Output of a DFT surrogate for materials that may not exist.

We ran ML-RPBE on a (100) slab of scandium oxide (Sc2O3) (#62) and found that its adsorption energy of OH by RPBE is 1.61 eV.
We ran ML-DFT-r2SCAN on the LiCeIn2(001) surface (#129) and found that its surface energy is 0.86 J/m².
When Na2PbCu(NO2)6 (Fmmm) is calculated with ML-DFT-r2SCAN (remark: without LO-TO splitting), the highest zone-center phonon is 1447 cm⁻¹.
When ScNi on 3C-SiC(001) is calculated with ML-r2SCAN with HSE06 band edges (remark: this method failed a lab check), the electron barrier is 0.35 eV.
When amorphous GeO1.26N0.49 is calculated with ML-DFT-r2SCAN (remark: a learned potential made the glass), the formation energy is -1.60 eV/atom.
When Sc2Co3NiAs4 (#115) is calculated with ML-DFT-r2SCAN, the bulk modulus is 144 GPa.
When LaTh2CuAs4 (I-42d) is calculated with ML-DFT-HSE06, the electronic permittivity is 16.6.
We ran ML-r2SCAN with HSE06 band edges on the YPt3/H-terminated diamond(100) interface (remark: this method failed a lab check) and found that its electron barrier is 4.25 eV.